Estimates, from a fitted model

Columns: ML-estimated formation energy [eV per atom]; ML-estimated Debye characteristic temperature [kelvin]; ML-estimated point of fusion [K]
Fe7GeO12 = -1.74 566 1700
S2Sb = -0.25 218 810
CsInO2 = -1.77 249 1600
CaF2H4O2 = -2.07 410 620
Sr3SbAs = -1.20 229 1700
BiLiSe2 = -0.73 204 1100
Ni3Zn4 = -0.26 392 1200
KPd = -0.03 164 840
Cd12H = 0.02 180 520
Co2GaPd = -0.29 336 1400
Hf3Ir = -0.63 182 2100
Cu3P2 = -0.14 325 1100
Sr2Zr = 0.09 164 1100
BiCo (P63/mmc) = 0.10 250 1200
PCCl = 0.25 158 320
Br21P5 = -0.42 115 310
Cr2Rh3S2 = -0.53 332 1500
FeC2 = 0.31 750 1600
FO3TeTl = -1.28 187 770
Al3Ti2 = -0.43 580 1700
F5Sb = -2.26 234 370
CsInBr4 = -1.44 109 680
Y2Zn = -0.30 262 1200
LaSb3 = -0.75 207 1300